Estimates, from a fitted model

For each compound: ML-estimated ionization energy [electron volts]; ML-estimated average volume per atom [Å³/atom]
GeH6CBr3N 6.24, 16.2
Cs1.9P0.1H0.48TeCl6 6.63, 31
Cd6CeSi3O14 7.13, 13.0
SbBr5 7.48, 37
CBr3 7.20, 29
Se0.2O0.8 9.69, 16.2
In6ZnCs9I29 6.17, 45
Cu1.81Li0.19GeS3 5.64, 18.8
NSe 6.13, 19.5
Re3Ba6P8 2.85, 26
Sb0.5In0.5Br3 6.95, 33
Ba0.98La0.02SnO3 6.64, 14.0
Cu1.9Li0.1S3Sn 5.51, 20
CaLiP 4.23, 19.5
CH5N2CdCl3 7.43, 14.3
H6PtCI3N 5.47, 18.1
Al3LiI10 6.76, 40
SrMg2P2 (P-3m1) 4.58, 23
Cs3In0.06Sb1.94I9 5.75, 46
CH6NPtCl3 (Pc, monoclinic) 7.00, 13.3
SCNCl (R3m, rhombohedral) 6.94, 19.5
ZrO1.47Se0.53 6.68, 14.3
SnBe3TeS3 5.70, 18.9
PtS8Sb4 5.65, 23